VMn7C (113) surface (P4/mmm, tetragonal) | ML-DFT-r2SCAN | tensile surface stress averaged over directions 0.85 N/m
TeS2 (01-18) surface (R-3m, rhombohedral) | ML-r2SCAN+rVV10 | tensile surface stress averaged over directions 0.06 N/m
YS2 (10-1) surface (P21/c, monoclinic) | ML-r2SCAN+rVV10 | tensile surface stress averaged over directions 1.26 N/m
Bi4Te3As2S (13-1) surface (P2/m, monoclinic) | ML-r2SCAN+rVV10 | tensile surface stress averaged over directions 0.24 N/m